# Values estimated by a neural network (not simulated directly)

formula	symmetry	functional	reflectivity at 550 nm [%]
CrPd$_9$Ga$_2$	P4/mmm	ML-r²SCAN	62.2
Pd2BiSb3	R-3	ML-r²SCAN+rVV10	64.6